Machine-learning estimates, not calculations

Task: estimate the surrogate r2SCAN+rVV10 result for the P3̄m1 CaI₂(0001)/Fm3̄m MgSe(100) interface.
Answer: ideal work of separation 0.21 J/m²